Surrogate-model predictions

According to ML-estimated r2SCAN+rVV10, Pm-3n Nb3Ge(100) on I41/a CaWO4(001) (remark: this method failed a lab check: work of separation) has a work of interfacial separation of 1.79 J/m².

At the ML-estimated r2SCAN+rVV10 level, ZrMo₂(100) on top of LaNi₂(110) shows a work of interfacial separation of 3.49 J/m².

At the ML-estimated r2SCAN+rVV10 level, LaBi(100) on top of Hf₅Ge₃(101̄0) shows a work of interfacial separation of 2.09 J/m².

According to ML-estimated r2SCAN+rVV10, CoSi(100) on top of TiRu(110) has a work of interfacial separation of 4.45 J/m².

According to ML-estimated r2SCAN+rVV10, V(110) on top of Pd₂₀Te₇(011̄2) has a work of interfacial separation of 3.87 J/m².

At the ML-estimated r2SCAN+rVV10 level, LaRhO₃(110) on top of CaS(100) shows a work of interfacial separation of 1.06 J/m².

At the ML-estimated r2SCAN+rVV10 level, K(110) on top of V₆Si₅(011) shows a work of interfacial separation of 0.95 J/m².

According to ML-estimated r2SCAN+rVV10, CuAu(101) on top of BeTe(110) (remark: this method failed a lab check: work of separation) has a work of interfacial separation of 0.87 J/m².

At the ML-estimated r2SCAN+rVV10 level, ε-GaSe(0001) on top of ZnWO₄(110) shows a work of interfacial separation of 0.3 J/m².

At the ML-estimated r2SCAN+rVV10 level, Fd-3m YNi2(111) on Fm-3m SrS(100) (remark: this method failed a lab check: work of separation) shows a work of interfacial separation of 1.26 J/m².

At the ML-estimated r2SCAN+rVV10 level, Al₃Sc(111) on Ni₂B(112) (remark: this method has passed no lab check, and failed one on pairs that react) shows a work of separation (WoS) of 3.87 J/m².

According to ML-estimated r2SCAN+rVV10, Ba₃P₂O₈(0001) on top of AgCoO₂(0001) has a work of interfacial separation of 1.1 J/m².

At the ML-estimated r2SCAN+rVV10 level, Mo₅Ge₃(110) on top of Ni₂Si(100) shows a work of interfacial separation of 3.98 J/m².

At the ML-estimated r2SCAN+rVV10 level, Im-3m W(100) on R-3m NaHF2(01-12) (remark: this method failed a lab check: work of separation) shows a work of interfacial separation of 0.79 J/m².

According to ML-estimated r2SCAN+rVV10, NbIr₃(100) on top of ScAs(100) has a work of interfacial separation of 3.81 J/m².

At the ML-estimated r2SCAN+rVV10 level, NbC(100) on top of Ti₂O(011̄1) shows a work of interfacial separation of 2.87 J/m².

According to ML-estimated r2SCAN+rVV10, R-3m Sr2NBr(10-11) on Immm Na2PtO2(011) has a work of interfacial separation of 0.36 J/m².

According to ML-estimated r2SCAN+rVV10, Bi₂Ir₂O₇(100) on top of Hf₃Ge₂(100) has a work of interfacial separation of 5.31 J/m².

According to ML-estimated r2SCAN+rVV10, Fm-3m Al(100) on Pm-3n Nb3Pt(100) has a work of interfacial separation of 4.1 J/m².

According to ML-estimated r2SCAN+rVV10, Ni₃Sn₄(100) on top of Tl(0001) has a work of interfacial separation of 1.8 J/m².

At the ML-estimated r2SCAN+rVV10 level, P63/mmc Ti3AlC2(0001) on Fd-3m ZnGa2O4(111) (remark: this method failed a lab check: work of separation) shows a work of interfacial separation of 3.69 J/m².

At the ML-estimated r2SCAN+rVV10 level, PtGe(001) on top of Tm(101̄0) shows a work of interfacial separation of 4.13 J/m².

At the ML-estimated r2SCAN+rVV10 level, DyH₂(110) on top of InSb(110) (remark: this method failed a lab check: work of separation) shows a work of interfacial separation of 1.1 J/m².

According to ML-estimated r2SCAN+rVV10, Cd(101̄0) on top of Na₂PtO₂(001) (remark: this method failed a lab check: work of separation) has a work of interfacial separation of 0.66 J/m².

According to ML-estimated r2SCAN+rVV10, MgCu₂(100) on top of Ge(111) (remark: this method failed a lab check: work of separation) has a work of interfacial separation of 2.14 J/m².

At the ML-estimated r2SCAN+rVV10 level, TiTc(111) on top of LuRh₂(111) shows a work of interfacial separation of 4.54 J/m².

At the ML-estimated r2SCAN+rVV10 level, TaP(103) on top of NiSb(101̄0) shows a work of interfacial separation of 1.41 J/m².

According to ML-estimated r2SCAN+rVV10, Sb₂Te₃(0001) on top of Zr₃GeO₈(001) has a work of interfacial separation of 0.33 J/m².

At the ML-estimated r2SCAN+rVV10 level, Ce(001) on SiO2(0001) (quartz structure) (remark: this method failed a lab check: a work of adhesion's change between two substrates) shows a work of separation (WoS) of 0.4 J/m².

At the ML-estimated r2SCAN+rVV10 level, MgAu(110) on top of ThNi₂(101̄1) shows a work of interfacial separation of 2.16 J/m².

At the ML-estimated r2SCAN+rVV10 level, P63/mmc Ru(0001) on Pnma TlAgTe(100) (remark: this method failed a lab check: work of separation) shows a work of interfacial separation of 1.79 J/m².

According to ML-estimated r2SCAN+rVV10, Ti₂AlC(0001) on top of LaSe(100) has a work of interfacial separation of 2.01 J/m².